Surrogate-model predictions

Compound & Case & Theory & Remark & Result \\
\hline
Hf0.5Zr0.5O2 in hafnia's polar orthorhombic form, with Hf and Zr in alternate (001) planes & calcium on the hafnium site next to tungsten in place of one hafnium atom & estimated HSE06 & shallow levels aren't counted & -3/-5 level relative to the VBM 5.26 eV \\
wurtzite GaN & Cr interstitial in the first coordination shell of Ge substituting for Ga & ML-estimated HSE06 & shallow levels aren't counted & E(+2/+1) − E_VBM 2.13 eV \\